## Y₃Cu₄Al₇ (112̄) (#12)
ML-r²SCAN results
workfunction: 3.96 eV

## cubic SrHg(100)/B3 AlSb(111)A, coincidence cell 2
ML-r2SCAN+rVV10 with HSE06 band edges results
remark: this method failed a lab check
n-type SBH: 0.75 eV

## CrMnPt₁₄ (#1)
ML-r²SCAN results
E_f: -0.18 eV/atom

## Tl₄Zn₉Te₆S₆O₃ (#2)
ML-r²SCAN results
rigidity modulus: 15.7 GPa

## Sc₂ZnGe₂Se₂F₈ (#2)
ML-HSE results
estimated E_g: 2.88 eV

## Cs₃NpS₄ (#13)
ML-r2SCAN+rVV10 results
hole effective mass: 6.6 m₀

## In0.3125Ga0.6875As/Al0.3125Ga0.6875As on GaAs(001)
ML-HSE06 with spin–orbit coupling results
remark: this method failed a lab check
valence-band edge of the first layer above that of the second layer: 0.31 eV

## Cu₂Rh₂In (001) (#71)
an ML model of the study of adsorption in HSE06 (starting from r2SCAN's structures) results
energy of adsorption of CO from the Heyd–Scuseria–Ernzerhof (HSE06) functional: -1.73 eV

## Ca₃SbO₆ (#148)
ML-r²SCAN results
E_f: -2.54 eV/atom

## In0.25Al0.75As/Zn0.5Cd0.5Se0.5625Te0.4375 on InP(001)
ML-HSE06 with spin–orbit coupling results
remark: this method failed a lab check
conduction-band edge of the second layer above that of the first layer: -0.41 eV

## Ba₃Si₃Ni₂Pb₂O₁₅ (#33)
ML-G0W0 with spin-orbit coupling results
estimated E_g: 2.63 eV

## As-doped Pd at 550 K
ML-r²SCAN results
Gibbs energy of GB segregation: -0.67 eV

## Sr₇Hf(BO₃)₆ (#148), O-site N
ML-r2SCAN with HSE06 band edges results
remark: further charges may be stable
acceptor ionization energy (−1/0): 2.32 eV

## ordered InSb₀.₅As₀.₅ (#122), Sb-on-In antisite defect
ML-r2SCAN+rVV10 with HSE06 band edges results
remark: further charges may be stable
acceptor ionization energy (−1/0): 0.86 eV

## SrAgBiSe₃ (#146)
ML-r2SCAN+rVV10 results
average lattice thermal conductivity κ_L at room temperature without isotope scattering (Boltzmann transport equation, r2SCAN): 0.59 W/m-K

## NdPd₄Ge₂ (#136)
ML-r²SCAN results
room-temperature resistivity: 39.1 μΩ·cm

## Ni2Si on ZnO(10-10)
ML-r2SCAN with HSE06 band edges results
remark: this method failed a lab check
n-type SBH: -0.14 eV

## Mo₄₂B₃₁Nb₂₇ glass
ML-r²SCAN results
remark: a learned potential made the glass; the modulus is about 15% above a fully relaxed glass's
Young's modulus E: 226 GPa

## monolayer SnO on a Nb₂CS₂ electrode
ML-r2SCAN+rVV10 with HSE06 band edges results
remark: this method failed a lab check
n-type SBH: 3.14 eV

## CaBeH₄ (#15)
ML-HSE results
estimated E_g: 4.36 eV

## AlCSeO₃F₃ (#2)
ML-HSE results
estimated E_g: 5.95 eV

## BEL (La₂Be₂O₅) (#15)
ML-evGW0 results
estimated E_g: 6.75 eV

## ordered Sr₂Cd₀.₅Hg₀.₅Te₃ (100) (#132), from the bulk band edges
ML-HSE results
IP: 4.92 eV

## elemental antimony (Sb) (#166), dilute La dopant
ML-r2SCAN+rVV10 results
solution energy E_sol (elemental solute reference): -1.26 eV